| Crystal | Space group | System | Functional | Antisite pair formation energy (nearby sites) [eV] |
|---|---|---|---|---|
| Ga<sub>3</sub>Fe<sub>13</sub> | #221 | Fe–Ga antisite pair, charge: 0 | ML-r2SCAN | 0.04 |
| Ga2SiO4F2 | Cc | Ga and Si on each other's sites, charge: 0 | ML-r2SCAN | 1.54 |
| AlB2 | Cmcm | Al and B on each other's sites, charge: 0 | ML-r2SCAN | 3.46 |
| ZnCo<sub>2</sub>Sc | #225 | Sc–Co antisite pair, charge: 0 | ML-r2SCAN | 1.15 |
| ZnSb | #194 | Zn–Sb antisite pair, charge: 0 | ML-r2SCAN | 1.61 |
| Ni<sub>9</sub>Cu<sub>3</sub>Al<sub>4</sub> | #12 | Al–Ni antisite pair, charge: 0 | ML-r2SCAN | 0.33 |
| Na<sub>2</sub>La | #227 | Na–La antisite pair, charge: 0 | ML-r2SCAN | 0.23 |
| PaYNa<sub>2</sub>Te<sub>4</sub> | #10 | Na–Te antisite pair, charge: 0 | ML-r2SCAN+rVV10 | 3.35 |
| Co<sub>8</sub>YLa<sub>3</sub> | #160 | La–Y antisite pair, charge: 0 | ML-r2SCAN | -0.28 |
| PdIr<sub>2</sub>Mg<sub>8</sub> | #71 | Ir–Pd antisite pair, charge: 0 | ML-r2SCAN | 0.04 |
| ordered Na<sub>0.5</sub>Li<sub>1.5</sub>O | #129 | Na–Li antisite pair, charge: 0 | ML-r2SCAN | 0.64 |
| Mn<sub>2</sub>Ca<sub>2</sub>Si<sub>2</sub>C | #12 | Mn–Si antisite pair, charge: 0 | ML-r2SCAN | 2.28 |
| AuTh | #63 | Th–Au antisite pair, charge: 0 | ML-r2SCAN | 2.51 |
| HfSO | #8 | Hf–S antisite pair, charge: 0 | ML-r2SCAN+rVV10 | 10.41 |
| Pt<sub>3</sub>Zr | #221 | Pt–Zr antisite pair, charge: 0 | ML-r2SCAN | 3.69 |
| Mg<sub>12</sub>Ag<sub>3</sub>Ti | #123 | Ag–Mg antisite pair, charge: 0 | ML-r2SCAN | -0.08 |
| Pd13In2 | P-1 | Pd and In on each other's sites, charge: 0 | ML-r2SCAN | 0.31 |
| Sc<sub>3</sub>Al<sub>3</sub>Ni<sub>6</sub>Te<sub>4</sub>Pt | #225 | Al–Sc antisite pair, charge: 0 | ML-r2SCAN | 1.63 |
| Au<sub>8</sub>Cr | #139 | Cr–Au antisite pair, charge: 0 | ML-r2SCAN | 0.33 |
| Fe<sub>3</sub>VYLaO<sub>9</sub> | #147 | Y–Fe antisite pair, charge: 0 | ML-r2SCAN+U | 1.67 |
| In<sub>4</sub>Zr<sub>5</sub> | #193 | In–Zr antisite pair, charge: 0 | ML-r2SCAN | 1.33 |
| MoInCaO<sub>6</sub> | #163 | Ca–In antisite pair, charge: 0 | ML-r2SCAN | 0.29 |
| Ru<sub>6</sub>Ti<sub>5</sub>Hf | #71 | Ti–Hf antisite pair, charge: 0 | ML-r2SCAN | -0.04 |
| LiGaSe2 | C2/c | Li and Ga on each other's sites, charge: 0 | ML-r2SCAN | 1.36 |